1. TiIr5 (#65): ML-DFT (r2SCAN) universal elastic anisotropy index 0.4
2. AgCrHfS4 (#8): ML-DFT (r2SCAN) universal elastic anisotropy index 4